Please note that all values here are machine-learned estimates of the indicated method's results, not actual calculations or measurements. Some random noise has been added.

As for a vacancy with four Zn on neighbouring lattice sites in germanium with an extra Au atom between lattice sites attached, the interstitial detachment energy (cost of moving the added interstitial far from the cluster, all species neutral) with surrogate HSE06 comes out at 3.9 eV.
Checked the surrogate r2SCAN+rVV10 relaxed separation energy per unit area for In(101) bonded to ZrO2(001) (tetragonal zirconia structure) with 4.8e14 atoms/cm² of O in between (remark: this method failed a lab check: a work of adhesion's change between two substrates) and got 1.1 J/m².
For tetragonal SrTiO3 with a single O vacancy sitting right next to substitutional Li on the Ti site, the surrogate HSE06 pair binding energy (neutral charge states, negative if unbound) is 4.91 eV.
For reference, the surrogate r2SCAN work of separation (relaxed separated slabs minus the joined interface, per unit area, with the impurity on its preferred side) for TiN(001) in contact with ε-TaN-type TaN(10-11) across an interface containing 0.17 ML of C (remark: not checked against measurements) is about 1.50 J/m².
Applied to the P_Si substitutional defect where amorphous HfSiO4 meets Si(001) (remark: an idealized interface; a learned potential made the glass), surrogate r2SCAN gives the segregation energy (minimum dopant energy over interface sites minus its energy within the semiconductor) as -0.43 eV.
The surrogate r2SCAN result for the relaxed interfacial work of separation of the Fe(110)/Co2Si-type Ni2Si(210) interface with Cr at 6.4 atoms per nm² (remark: not checked against measurements) is 3.8 J/m².
System: an interface between YPd3 and Ge(001) containing the Sc_i defect (remark: an idealized interface); functional: surrogate r2SCAN; bulk-to-interface transfer energy (dopant energy at the best interface site minus that in the semiconductor): -1.21 eV.
With exchange and correlation described by surrogate r2SCAN, the minimum segregation energy (interface minus semiconductor interior, at the most favourable site) for a single Al atom replacing Si at the Si(001) face beneath a layer of amorphous SnO2 (remark: an idealized interface; a learned potential made the glass) is -2.0 eV.
We consider NiAl(110)/Al-ended Ti2AlC(0001) (211 MAX structure) with Mn at 0.12 monolayer coverage between film and substrate (remark: not checked against measurements), for which the surrogate r2SCAN relaxed work of separation (cost per unit area of detaching the film, with the impurity on the more favourable face) is 2.87 J/m².
According to surrogate r2SCAN, the solute segregation energy (energy with the dopant at its preferred interface site less that with it in the semiconductor) for P at a site normally held by Si at the interface of Si(001) with an overlayer of amorphous Ta0.7Ga0.3O2.2 (remark: an idealized interface; a learned potential made the glass) equals -0.4 eV.
For the segregation energy (dopant energy at the best interface site minus that inside the semiconductor) for substitutional Be on the Si site located at the Si(001)/YNi boundary (remark: an idealized interface), the surrogate r2SCAN value is about -1.8 eV.
For a system consisting of interstitial Pt bound to the vacancy-centred SV cluster in germanium, the surrogate HSE06 sequential binding energy (energy with which the preformed neutral cluster holds one further neutral interstitial) is 3.4 eV.
For the Pd(001)/MoO2(100) (tugarinovite structure) stack with S impurities at 8.5e14 cm⁻² between the layers (remark: not checked against measurements), the surrogate r2SCAN relaxed work of separation is 0.8 J/m2.
Based on surrogate r2SCAN, the work of separation for Sn(100) bonded to lithium niobate-type LiNbO3(11-20) with S at an areal density of 2.4 nm^-2 in between (remark: not checked against measurements) is estimated at 0.3 J/m².
Density functional theory with surrogate HSE06 puts the neutral-pair binding energy (positive when the pair is more stable than its separate neutral parts) for the Zr-on-Ge substitution paired with F occupying one Ge site at nearest-neighbour distance in Ge (Fd-3m) at 3.2 eV.
